Predictions of a model fitted to DFT for real and hypothetical materials:

ML-r2SCAN with HSE06 band edges run on cordierite (Mg2Al4Si5O18), In-on-Mg substitution (In_Mg), defect formation energy minimized over growth conditions (remark: further charges may be stable) finished: defect formation enthalpy with the Fermi energy at midgap = 0.50 eV
ML-r2SCAN with HSE06 band edges run on TlSr2SbO6 (space group #14), Pr-on-Sr substitution (Pr_Sr), defect formation energy minimized over growth conditions (remark: further charges may be stable) finished: defect formation enthalpy with the Fermi energy at midgap = -0.77 eV
an ML model of the study of a defect (r2SCAN, against HSE06's band edges) run on BaPd(SeO3)2 (space group #15), Te-on-Se substitution (Te_Se) (remark: further charges may be stable) finished: ΔHf of the defect at EF = E_VBM + Eg/2 in its most favorable growth limit = 0.60 eV
an ML model of the study of a defect (r2SCAN, against HSE06's band edges) run on BaO (space group P63/mmc), interstitial P (remark: further charges may be stable) finished: ΔHf of the defect at EF = E_VBM + Eg/2 in its most favorable growth limit = 2.98 eV
ML-r2SCAN with HSE06 band edges run on KNa5(C2O4)3 (space group P-1), Ba on K's site, in the growth that favours it most (remark: further charges may be stable) finished: defect formation enthalpy with the Fermi energy at midgap = 0.58 eV
ML-r2SCAN with HSE06 band edges run on Sr2GeO4 (space group Pna21), Al on Ge's site, in the growth that favours it most (remark: further charges may be stable) finished: defect formation enthalpy with the Fermi energy at midgap = -0.28 eV
an ML model of the study of a defect (r2SCAN, against HSE06's band edges) run on Gd3AsO7 (space group Pnma), interstitial H (remark: further charges may be stable) finished: ΔHf of the defect at EF = E_VBM + Eg/2 in its most favorable growth limit = 0.68 eV
an ML model of the study of a defect (r2SCAN, against HSE06's band edges) run on Ba2PbS4 (space group #62), S-site vacancy (V_S) (remark: further charges may be stable) finished: ΔHf of the defect at EF = E_VBM + Eg/2 in its most favorable growth limit = 0.70 eV
an ML model of the study of a defect (r2SCAN, against HSE06's band edges) run on Ca2PO3N (space group #62), La-on-Ca substitution (La_Ca) (remark: further charges may be stable) finished: ΔHf of the defect at EF = E_VBM + Eg/2 in its most favorable growth limit = 0.47 eV
ML-r2SCAN with HSE06 band edges run on YAgSe2 (space group #19), Zn-on-Y substitution (Zn_Y), defect formation energy minimized over growth conditions (remark: further charges may be stable) finished: defect formation enthalpy with the Fermi energy at midgap = 0.32 eV
ML-r2SCAN with HSE06 band edges run on cadmium monosulfide (space group #216), Cd-site vacancy (V_Cd), defect formation energy minimized over growth conditions (remark: further charges may be stable) finished: defect formation enthalpy with the Fermi energy at midgap = 2.22 eV
an ML model of the study of a defect (r2SCAN, against HSE06's band edges) run on silver vanadium trioxide (space group #8), Si-on-vanadium substitution (Si_V) (remark: further charges may be stable) finished: ΔHf of the defect at EF = E_VBM + Eg/2 in its most favorable growth limit = 1.88 eV
an ML model of the study of a defect (r2SCAN+rVV10, against HSE06's band edges) run on RbBaNbS4 (space group P21/m), Li on Nb's site (remark: further charges may be stable) finished: ΔHf of the defect at EF = E_VBM + Eg/2 in its most favorable growth limit = 1.89 eV
ML-r2SCAN with HSE06 band edges run on YNbO4 (space group Pnc2), O vacancy, in the growth that favours it most (remark: further charges may be stable) finished: defect formation enthalpy with the Fermi energy at midgap = -0.36 eV
ML-r2SCAN with HSE06 band edges run on SrPbS4 (space group #125), Pb-site vacancy (V_Pb), defect formation energy minimized over growth conditions (remark: further charges may be stable) finished: defect formation enthalpy with the Fermi energy at midgap = -0.01 eV
ML-r2SCAN with HSE06 band edges run on Cu2InBSe4 (space group I-4), Mg on In's site, in the growth that favours it most (remark: further charges may be stable) finished: defect formation enthalpy with the Fermi energy at midgap = -0.10 eV
ML-r2SCAN with HSE06 band edges run on tetragonal dialuminum trisulfide, Cl-on-S substitution (Cl_S), defect formation energy minimized over growth conditions (remark: further charges may be stable) finished: defect formation enthalpy with the Fermi energy at midgap = -0.34 eV
an ML model of the study of a defect (r2SCAN, against HSE06's band edges) run on Cu3PSe2S2 (space group #31), Ni-on-Cu substitution (Ni_Cu) (remark: further charges may be stable) finished: ΔHf of the defect at EF = E_VBM + Eg/2 in its most favorable growth limit = 0.78 eV
an ML model of the study of a defect (r2SCAN, against HSE06's band edges) run on HgSiO3 (space group #14), O-site vacancy (V_O) (remark: further charges may be stable) finished: ΔHf of the defect at EF = E_VBM + Eg/2 in its most favorable growth limit = 1.70 eV
ML-r2SCAN with HSE06 band edges run on Al11O15P (space group #1), O antisite on the P site (O_P), defect formation energy minimized over growth conditions (remark: further charges may be stable) finished: defect formation enthalpy with the Fermi energy at midgap = 3.99 eV
ML-r2SCAN with HSE06 band edges run on La4Ge7C9S14 (space group #164), Ge-site vacancy (V_Ge), defect formation energy minimized over growth conditions (remark: further charges may be stable) finished: defect formation enthalpy with the Fermi energy at midgap = 1.72 eV
ML-r2SCAN+rVV10 with HSE06 band edges run on BaCd2Sb2 (space group P-3m1), Sb vacancy, in the growth that favours it most (remark: further charges may be stable) finished: defect formation enthalpy with the Fermi energy at midgap = 1.69 eV
ML-r2SCAN with HSE06 band edges run on LiHoCdP2 (space group #164), Li antisite on the P site (Li_P), defect formation energy minimized over growth conditions (remark: further charges may be stable) finished: defect formation enthalpy with the Fermi energy at midgap = 1.96 eV
ML-r2SCAN with HSE06 band edges run on weberite-type calcium pyroantimonate, Cl-on-O substitution (Cl_O), defect formation energy minimized over growth conditions (remark: further charges may be stable) finished: defect formation enthalpy with the Fermi energy at midgap = 1.30 eV
ML-r2SCAN+rVV10 with HSE06 band edges run on germanium disulphide (space group #137), Al-on-Ge substitution (Al_Ge), defect formation energy minimized over growth conditions (remark: further charges may be stable) finished: defect formation enthalpy with the Fermi energy at midgap = 0.33 eV
ML-r2SCAN with HSE06 band edges run on LaTa3O9 (space group #12), Zn-on-La substitution (Zn_La), defect formation energy minimized over growth conditions (remark: further charges may be stable) finished: defect formation enthalpy with the Fermi energy at midgap = 1.97 eV
ML-r2SCAN+rVV10 with HSE06 band edges run on PSbF2 (space group #36), Ni interstitial (Ni_i), defect formation energy minimized over growth conditions (remark: further charges may be stable) finished: defect formation enthalpy with the Fermi energy at midgap = 1.89 eV
ML-r2SCAN with HSE06 band edges run on ordered ZnSe0.5S0.5 (space group #115), Ho-on-Zn substitution (Ho_Zn), defect formation energy minimized over growth conditions (remark: further charges may be stable) finished: defect formation enthalpy with the Fermi energy at midgap = 1.03 eV
an ML model of the study of a defect (r2SCAN, against HSE06's band edges, with one trapped carrier's self-interaction removed) run on ZnBeTe2 (space group #122), F-on-Te substitution (F_Te) (remark: further charges may be stable) finished: ΔHf of the defect at EF = E_VBM + Eg/2 in its most favorable growth limit = 2.50 eV
ML-r2SCAN with HSE06 band edges run on scandium pyrosilicate (space group #227), Au-on-Si substitution (Au_Si), defect formation energy minimized over growth conditions (remark: further charges may be stable) finished: defect formation enthalpy with the Fermi energy at midgap = 4.53 eV
an ML model of the study of a defect (r2SCAN+rVV10, against HSE06's band edges) run on Ag2CdSnSe2Te2 (space group #1), Sb-on-Sn substitution (Sb_Sn) (remark: further charges may be stable) finished: ΔHf of the defect at EF = E_VBM + Eg/2 in its most favorable growth limit = 0.70 eV